# A fitted model's guesses for real and hypothetical materials

Y0.5Bi0.5ScO3/AgTaO3 on SrTiO3(001) / an ML model of a dielectric-dependent hybrid with spin–orbit coupling (remark: this method failed a lab check) / E<sub>c</sub>(AgTaO<sub>3</sub>) - E<sub>c</sub>(Y<sub>0.5</sub>Bi<sub>0.5</sub>ScO<sub>3</sub>): -1.33 eV
La<sub>0.5</sub>Y<sub>0.5</sub>Al<sub>0.5</sub>In<sub>0.5</sub>O<sub>3</sub>/LaScO<sub>3</sub> heterojunction, pseudomorphic on LaGaO<sub>3</sub>(001) / an ML model of a dielectric-dependent hybrid with spin–orbit coupling (remark: this method failed a lab check) / E<sub>c</sub>(LaScO<sub>3</sub>) - E<sub>c</sub>(La<sub>0.5</sub>Y<sub>0.5</sub>Al<sub>0.5</sub>In<sub>0.5</sub>O<sub>3</sub>): 0.00 eV
β-Ga<sub>1.25</sub>Al<sub>0.75</sub>O<sub>3</sub>/β-Al<sub>1.25</sub>In<sub>0.25</sub>Ga<sub>0.5</sub>O<sub>3</sub> heterojunction, pseudomorphic on β-Al<sub>1.5</sub>Ga<sub>0.5</sub>O<sub>3</sub>(010) / an ML model of a dielectric-dependent hybrid with spin–orbit coupling (remark: this method failed a lab check) / E<sub>c</sub>(β-Al<sub>1.25</sub>In<sub>0.25</sub>Ga<sub>0.5</sub>O<sub>3</sub>) - E<sub>c</sub>(β-Al<sub>0.75</sub>Ga<sub>1.25</sub>O<sub>3</sub>): -0.12 eV
LaSc<sub>0.5</sub>Al<sub>0.5</sub>O<sub>3</sub>/SrSnO<sub>3</sub> heterojunction, pseudomorphic on BaZrO<sub>3</sub>(001) / an ML model of a dielectric-dependent hybrid with spin–orbit coupling (remark: this method failed a lab check) / E<sub>c</sub>(SrSnO<sub>3</sub>) - E<sub>c</sub>(LaAl<sub>0.5</sub>Sc<sub>0.5</sub>O<sub>3</sub>): -2.67 eV
LaLuO<sub>3</sub>/Ba<sub>0.5</sub>Sr<sub>0.5</sub>Hf<sub>0.25</sub>Ti<sub>0.75</sub>O<sub>3</sub> heterojunction, pseudomorphic on LaScO<sub>3</sub>(001) / an ML model of a dielectric-dependent hybrid with spin–orbit coupling (remark: this method failed a lab check) / E<sub>c</sub>(Ba<sub>0.5</sub>Sr<sub>0.5</sub>Hf<sub>0.25</sub>Ti<sub>0.75</sub>O<sub>3</sub>) - E<sub>c</sub>(LaLuO<sub>3</sub>): -3.40 eV
β-Ga<sub>1.75</sub>In<sub>0.25</sub>O<sub>3</sub>/β-In<sub>0.5</sub>Al<sub>1.5</sub>O<sub>3</sub> heterojunction, pseudomorphic on β-Al<sub>0.5</sub>Ga<sub>1.5</sub>O<sub>3</sub>(001) / an ML model of a dielectric-dependent hybrid with spin–orbit coupling (remark: this method failed a lab check) / E<sub>c</sub>(β-Al<sub>1.5</sub>In<sub>0.5</sub>O<sub>3</sub>) - E<sub>c</sub>(β-In<sub>0.25</sub>Ga<sub>1.75</sub>O<sub>3</sub>): 0.96 eV
SrTi<sub>0.5</sub>Sn<sub>0.5</sub>O<sub>3</sub>/KSb<sub>0.75</sub>Nb<sub>0.25</sub>O<sub>3</sub> heterojunction, pseudomorphic on SrTiO<sub>3</sub>(001) / an ML model of a dielectric-dependent hybrid with spin–orbit coupling (remark: this method failed a lab check) / E<sub>c</sub>(KNb<sub>0.25</sub>Sb<sub>0.75</sub>O<sub>3</sub>) - E<sub>c</sub>(SrSn<sub>0.5</sub>Ti<sub>0.5</sub>O<sub>3</sub>): -2.18 eV
PbHfO<sub>3</sub>/BaTi<sub>0.25</sub>Zr<sub>0.75</sub>O<sub>3</sub> heterojunction, pseudomorphic on SrSnO<sub>3</sub>(001) / an ML model of a dielectric-dependent hybrid with spin–orbit coupling (remark: this method failed a lab check) / E<sub>c</sub>(BaZr<sub>0.75</sub>Ti<sub>0.25</sub>O<sub>3</sub>) - E<sub>c</sub>(PbHfO<sub>3</sub>): -0.06 eV
β-Al<sub>1.5</sub>In<sub>0.25</sub>Ga<sub>0.25</sub>O<sub>3</sub>/β-Ga<sub>0.75</sub>Al<sub>1.25</sub>O<sub>3</sub> heterojunction, pseudomorphic on β-Al<sub>0.75</sub>Ga<sub>1.25</sub>O<sub>3</sub>(−201) / an ML model of a dielectric-dependent hybrid with spin–orbit coupling (remark: this method failed a lab check) / E<sub>c</sub>(β-Al<sub>1.25</sub>Ga<sub>0.75</sub>O<sub>3</sub>) - E<sub>c</sub>(β-Al<sub>1.5</sub>In<sub>0.25</sub>Ga<sub>0.25</sub>O<sub>3</sub>): 0.06 eV
PbSn<sub>0.5</sub>Zr<sub>0.5</sub>O<sub>3</sub>/Ca<sub>0.5</sub>Pb<sub>0.5</sub>Zr<sub>0.5</sub>Hf<sub>0.5</sub>O<sub>3</sub> heterojunction, pseudomorphic on Ba<sub>0.5</sub>Pb<sub>0.5</sub>SnO<sub>3</sub>(001) / an ML model of a dielectric-dependent hybrid with spin–orbit coupling (remark: this method failed a lab check) / E<sub>c</sub>(Ca<sub>0.5</sub>Pb<sub>0.5</sub>Zr<sub>0.5</sub>Hf<sub>0.5</sub>O<sub>3</sub>) - E<sub>c</sub>(PbZr<sub>0.5</sub>Sn<sub>0.5</sub>O<sub>3</sub>): 1.43 eV
La0.5Y0.5Al0.5In0.5O3/Ca0.5Pb0.5SnO3 on NaNbO3(001) / an ML model of a dielectric-dependent hybrid with spin–orbit coupling (remark: this method failed a lab check) / E<sub>c</sub>(Ca<sub>0.5</sub>Pb<sub>0.5</sub>SnO<sub>3</sub>) - E<sub>c</sub>(La<sub>0.5</sub>Y<sub>0.5</sub>Al<sub>0.5</sub>In<sub>0.5</sub>O<sub>3</sub>): -2.07 eV
β-Al<sub>1.25</sub>In<sub>0.25</sub>Ga<sub>0.5</sub>O<sub>3</sub>/β-In<sub>0.25</sub>Al<sub>0.75</sub>GaO<sub>3</sub> heterojunction, pseudomorphic on β-Ga<sub>2</sub>O<sub>3</sub>(001) / an ML model of a dielectric-dependent hybrid with spin–orbit coupling (remark: this method failed a lab check) / E<sub>c</sub>(β-Al<sub>0.75</sub>In<sub>0.25</sub>GaO<sub>3</sub>) - E<sub>c</sub>(β-Al<sub>1.25</sub>In<sub>0.25</sub>Ga<sub>0.5</sub>O<sub>3</sub>): -0.22 eV
NaTaO<sub>3</sub>/Ba<sub>0.5</sub>Pb<sub>0.5</sub>Hf<sub>0.25</sub>Ge<sub>0.75</sub>O<sub>3</sub> heterojunction, pseudomorphic on LaLuO<sub>3</sub>(001) / an ML model of a dielectric-dependent hybrid with spin–orbit coupling (remark: this method failed a lab check) / E<sub>c</sub>(Ba<sub>0.5</sub>Pb<sub>0.5</sub>Hf<sub>0.25</sub>Ge<sub>0.75</sub>O<sub>3</sub>) - E<sub>c</sub>(NaTaO<sub>3</sub>): -0.44 eV
LaAlO<sub>3</sub>/CaZrO<sub>3</sub> heterojunction, pseudomorphic on Ca<sub>0.5</sub>Pb<sub>0.5</sub>Zr<sub>0.5</sub>Ge<sub>0.5</sub>O<sub>3</sub>(001) / an ML model of a dielectric-dependent hybrid with spin–orbit coupling (remark: this method failed a lab check) / E<sub>c</sub>(CaZrO<sub>3</sub>) - E<sub>c</sub>(LaAlO<sub>3</sub>): 0.29 eV
CaSnO<sub>3</sub>/LaY<sub>0.25</sub>Al<sub>0.75</sub>O<sub>3</sub> heterojunction, pseudomorphic on SrTiO<sub>3</sub>(001) / an ML model of a dielectric-dependent hybrid with spin–orbit coupling (remark: this method failed a lab check) / E<sub>c</sub>(LaAl<sub>0.75</sub>Y<sub>0.25</sub>O<sub>3</sub>) - E<sub>c</sub>(CaSnO<sub>3</sub>): 1.93 eV
BaTiO<sub>3</sub>/Ba<sub>0.5</sub>Sr<sub>0.5</sub>Sn<sub>0.25</sub>Ti<sub>0.75</sub>O<sub>3</sub> heterojunction, pseudomorphic on KTaO<sub>3</sub>(001) / an ML model of a dielectric-dependent hybrid with spin–orbit coupling (remark: this method failed a lab check) / E<sub>c</sub>(Ba<sub>0.5</sub>Sr<sub>0.5</sub>Sn<sub>0.25</sub>Ti<sub>0.75</sub>O<sub>3</sub>) - E<sub>c</sub>(BaTiO<sub>3</sub>): 0.13 eV
β-Ga<sub>0.5</sub>Al<sub>1.5</sub>O<sub>3</sub>/β-In<sub>0.5</sub>Al<sub>0.5</sub>GaO<sub>3</sub> heterojunction, pseudomorphic on β-Al<sub>0.5</sub>Ga<sub>1.5</sub>O<sub>3</sub>(001) / an ML model of a dielectric-dependent hybrid with spin–orbit coupling (remark: this method failed a lab check) / E<sub>c</sub>(β-Al<sub>0.5</sub>In<sub>0.5</sub>GaO<sub>3</sub>) - E<sub>c</sub>(β-Al<sub>1.5</sub>Ga<sub>0.5</sub>O<sub>3</sub>): -1.39 eV
Bi<sub>0.5</sub>La<sub>0.5</sub>ScO<sub>3</sub>/PbTiO<sub>3</sub> heterojunction, pseudomorphic on CaTiO<sub>3</sub>(001) / an ML model of a dielectric-dependent hybrid with spin–orbit coupling (remark: this method failed a lab check) / E<sub>c</sub>(PbTiO<sub>3</sub>) - E<sub>c</sub>(La<sub>0.5</sub>Bi<sub>0.5</sub>ScO<sub>3</sub>): -1.21 eV
β-Ga<sub>0.5</sub>Al<sub>1.5</sub>O<sub>3</sub>/β-AlGaO<sub>3</sub> heterojunction, pseudomorphic on β-Ga<sub>2</sub>O<sub>3</sub>(001) / an ML model of a dielectric-dependent hybrid with spin–orbit coupling (remark: this method failed a lab check) / E<sub>c</sub>(β-AlGaO<sub>3</sub>) - E<sub>c</sub>(β-Al<sub>1.5</sub>Ga<sub>0.5</sub>O<sub>3</sub>): -0.37 eV
β-Al<sub>0.25</sub>In<sub>0.25</sub>Ga<sub>1.5</sub>O<sub>3</sub>/β-Ga<sub>1.25</sub>Al<sub>0.75</sub>O<sub>3</sub> heterojunction, pseudomorphic on β-AlGaO<sub>3</sub>(010) / an ML model of a dielectric-dependent hybrid with spin–orbit coupling (remark: this method failed a lab check) / E<sub>c</sub>(β-Al<sub>0.75</sub>Ga<sub>1.25</sub>O<sub>3</sub>) - E<sub>c</sub>(β-Al<sub>0.25</sub>In<sub>0.25</sub>Ga<sub>1.5</sub>O<sub>3</sub>): 0.89 eV
β-Ga<sub>0.5</sub>Al<sub>1.5</sub>O<sub>3</sub>/β-Ga<sub>2</sub>O<sub>3</sub> heterojunction, pseudomorphic on β-Al<sub>0.25</sub>In<sub>0.25</sub>Ga<sub>1.5</sub>O<sub>3</sub>(001) / an ML model of a dielectric-dependent hybrid with spin–orbit coupling (remark: this method failed a lab check) / E<sub>c</sub>(β-Ga<sub>2</sub>O<sub>3</sub>) - E<sub>c</sub>(β-Al<sub>1.5</sub>Ga<sub>0.5</sub>O<sub>3</sub>): -1.25 eV
KTaO<sub>3</sub>/Ba<sub>0.5</sub>Ca<sub>0.5</sub>Hf<sub>0.75</sub>Ge<sub>0.25</sub>O<sub>3</sub> heterojunction, pseudomorphic on BaSn<sub>0.5</sub>Ge<sub>0.5</sub>O<sub>3</sub>(001) / an ML model of a dielectric-dependent hybrid with spin–orbit coupling (remark: this method failed a lab check) / E<sub>c</sub>(Ba<sub>0.5</sub>Ca<sub>0.5</sub>Hf<sub>0.75</sub>Ge<sub>0.25</sub>O<sub>3</sub>) - E<sub>c</sub>(KTaO<sub>3</sub>): 2.31 eV
β-AlGa<sub>0.75</sub>In<sub>0.25</sub>O<sub>3</sub>/β-In<sub>0.5</sub>Al<sub>0.5</sub>GaO<sub>3</sub> heterojunction, pseudomorphic on β-Al<sub>0.25</sub>Ga<sub>1.75</sub>O<sub>3</sub>(010) / an ML model of a dielectric-dependent hybrid with spin–orbit coupling (remark: this method failed a lab check) / E<sub>c</sub>(β-Al<sub>0.5</sub>In<sub>0.5</sub>GaO<sub>3</sub>) - E<sub>c</sub>(β-AlIn<sub>0.25</sub>Ga<sub>0.75</sub>O<sub>3</sub>): -0.76 eV
NaNbO3/KTa0.5Nb0.5O3 on PbSnO3(001) / an ML model of a dielectric-dependent hybrid with spin–orbit coupling (remark: this method failed a lab check) / E<sub>c</sub>(KTa<sub>0.5</sub>Nb<sub>0.5</sub>O<sub>3</sub>) - E<sub>c</sub>(NaNbO<sub>3</sub>): 0.03 eV
AgTaO3/LaGaO3 on PbSnO3(001) / an ML model of a dielectric-dependent hybrid with spin–orbit coupling (remark: this method failed a lab check) / E<sub>c</sub>(LaGaO<sub>3</sub>) - E<sub>c</sub>(AgTaO<sub>3</sub>): 1.45 eV
β-Ga<sub>1.5</sub>Al<sub>0.5</sub>O<sub>3</sub>/β-AlGa<sub>0.5</sub>In<sub>0.5</sub>O<sub>3</sub> heterojunction, pseudomorphic on β-Al<sub>1.5</sub>In<sub>0.25</sub>Ga<sub>0.25</sub>O<sub>3</sub>(010) / an ML model of a dielectric-dependent hybrid with spin–orbit coupling (remark: this method failed a lab check) / E<sub>c</sub>(β-AlIn<sub>0.5</sub>Ga<sub>0.5</sub>O<sub>3</sub>) - E<sub>c</sub>(β-Al<sub>0.5</sub>Ga<sub>1.5</sub>O<sub>3</sub>): -0.53 eV
SrTi<sub>0.75</sub>Hf<sub>0.25</sub>O<sub>3</sub>/LaSc<sub>0.5</sub>Al<sub>0.5</sub>O<sub>3</sub> heterojunction, pseudomorphic on SrTiO<sub>3</sub>(001) / an ML model of a dielectric-dependent hybrid with spin–orbit coupling (remark: this method failed a lab check) / E<sub>c</sub>(LaAl<sub>0.5</sub>Sc<sub>0.5</sub>O<sub>3</sub>) - E<sub>c</sub>(SrHf<sub>0.25</sub>Ti<sub>0.75</sub>O<sub>3</sub>): 2.62 eV
SrSn<sub>0.25</sub>Hf<sub>0.75</sub>O<sub>3</sub>/SrSnO<sub>3</sub> heterojunction, pseudomorphic on La<sub>0.5</sub>Bi<sub>0.5</sub>ScO<sub>3</sub>(001) / an ML model of a dielectric-dependent hybrid with spin–orbit coupling (remark: this method failed a lab check) / E<sub>c</sub>(SrSnO<sub>3</sub>) - E<sub>c</sub>(SrHf<sub>0.75</sub>Sn<sub>0.25</sub>O<sub>3</sub>): -2.46 eV
LaGaO<sub>3</sub>/Bi<sub>0.5</sub>La<sub>0.5</sub>LuO<sub>3</sub> heterojunction, pseudomorphic on LaScO<sub>3</sub>(001) / an ML model of a dielectric-dependent hybrid with spin–orbit coupling (remark: this method failed a lab check) / E<sub>c</sub>(La<sub>0.5</sub>Bi<sub>0.5</sub>LuO<sub>3</sub>) - E<sub>c</sub>(LaGaO<sub>3</sub>): -0.36 eV
PbSn<sub>0.75</sub>Zr<sub>0.25</sub>O<sub>3</sub>/BaTi<sub>0.25</sub>Hf<sub>0.75</sub>O<sub>3</sub> heterojunction, pseudomorphic on BaSnO<sub>3</sub>(001) / an ML model of a dielectric-dependent hybrid with spin–orbit coupling (remark: this method failed a lab check) / E<sub>c</sub>(BaHf<sub>0.75</sub>Ti<sub>0.25</sub>O<sub>3</sub>) - E<sub>c</sub>(PbZr<sub>0.25</sub>Sn<sub>0.75</sub>O<sub>3</sub>): 0.19 eV
Bi<sub>0.5</sub>Y<sub>0.5</sub>GaO<sub>3</sub>/LaSc<sub>0.25</sub>Ga<sub>0.75</sub>O<sub>3</sub> heterojunction, pseudomorphic on PbTiO<sub>3</sub>(001) / an ML model of a dielectric-dependent hybrid with spin–orbit coupling (remark: this method failed a lab check) / E<sub>c</sub>(LaGa<sub>0.75</sub>Sc<sub>0.25</sub>O<sub>3</sub>) - E<sub>c</sub>(Y<sub>0.5</sub>Bi<sub>0.5</sub>GaO<sub>3</sub>): 1.29 eV
KNbO<sub>3</sub>/AgNbO<sub>3</sub> heterojunction, pseudomorphic on KTaO<sub>3</sub>(001) / an ML model of a dielectric-dependent hybrid with spin–orbit coupling (remark: this method failed a lab check) / E<sub>c</sub>(AgNbO<sub>3</sub>) - E<sub>c</sub>(KNbO<sub>3</sub>): 0.01 eV